Estimates for ideal, clean interfaces

Calculations on face-centered cubic Au(110) on monoclinic Ni3Sn4(100) with ML-estimated r²SCAN+rVV10 yield a work of separation of 2.68 J/m^2.
Calculations on an AgMg(110) coating on MgWO4(010) with ML-estimated r²SCAN+rVV10 (remark: this method failed a lab check: a work of adhesion's change between two substrates) yield a work of separation of 0.7 J/m^2.
Calculations on cubic TaN(100) on hexagonal CrSb(10-10) with ML-estimated r²SCAN+rVV10 yield a work of separation of 0.88 J/m^2.
With ML-estimated r²SCAN+rVV10, we obtain for P63/mmc NiAs(10-11) on P-6m2 NbN(10-10) a work of separation of 1.8 J/m^2.
With ML-estimated r²SCAN+rVV10, we obtain for a CuAu(101) coating on Nb2C(0001) (remark: this method has passed no lab check, and failed one on pairs that react) a work of separation of 3.97 J/m^2.
Calculations on cubic SrPd2(100) on Co2Si-type Ni2Ge(001) with ML-estimated r²SCAN+rVV10 yield a work of separation of 2.67 J/m^2.
With ML-estimated r²SCAN+rVV10, we obtain for cementite-type Cr3C(010) on rhombohedral Ca2AsI(0001) (remark: this method failed a lab check: work of separation) a work of separation of 0.8 J/m^2.
With ML-estimated r²SCAN+rVV10, we obtain for hexagonal Mo2GaC(0001) on tetragonal Hf2Si(101) a work of separation of 4.62 J/m^2.
With ML-estimated r²SCAN+rVV10, we obtain for A15 W(110) on CsCl-type PrMg(111) a work of separation of 3.38 J/m^2.
Calculations on orthorhombic IrGe(001) on kesterite-type Cu2ZnSnS4(100) with ML-estimated r²SCAN+rVV10 (remark: this method failed a lab check: work of separation) yield a work of separation of 1.5 J/m^2.
Calculations on cubic TiIr3(100) on cubic ThN(100) with ML-estimated r²SCAN+rVV10 yield a work of separation of 3.76 J/m^2.
With ML-estimated r²SCAN+rVV10, we obtain for orthorhombic VB(010) on orthorhombic Cu2ZnSiS4(010) (remark: this method failed a lab check: work of separation) a work of separation of 2.02 J/m^2.
With ML-estimated r²SCAN+rVV10, we obtain for orthorhombic PtO2(110) on cubic RbI(100) a work of separation of 0.71 J/m^2.
With ML-estimated r²SCAN+rVV10, we obtain for monoclinic CoGe(001) on cubic Ti2C(111) a work of separation of 4.49 J/m^2.
Calculations on TiSi2(010) [Cmcm] on cubic SrMg(110) with ML-estimated r²SCAN+rVV10 yield a work of separation of 2.19 J/m^2.
With ML-estimated r²SCAN+rVV10, we obtain for fcc Cu(110) on orthorhombic NaAlF4(010) (remark: this method failed a lab check: work of separation) a work of separation of 0.53 J/m^2.